Estimates for ideal, clean interfaces

Compound; Method; Remark; Work of separation [J/m²]
Ru-terminated RuSi(111)–CuZn(110) interface; estimated r2SCAN+rVV10; this method has passed no lab check, and failed one on pairs that react; 3.01
V3B4(001)/Cr(100) junction; estimated r2SCAN+rVV10; -; 6.55
Ag(100)/MgF2(110) junction; estimated r2SCAN+rVV10; this method failed a lab check: work of separation; 0.47
Ni3Si(100)/NbO(100) junction; estimated r2SCAN+rVV10; -; 4.34
MoN(10-10)/BaMg2Sb2(0001) junction; estimated r2SCAN+rVV10; this method failed a lab check: work of separation; 1.29
HfB2(10-11)/LaZn(110) junction; estimated r2SCAN+rVV10; -; 2.81
Pm-3m YAg(100) on Pnma Ca2SiO4(100); estimated r2SCAN+rVV10; this method failed a lab check: work of separation; 1.09
ScNbO4(11-1)/ScTaO4(11-1) junction; estimated r2SCAN+rVV10; -; 2.46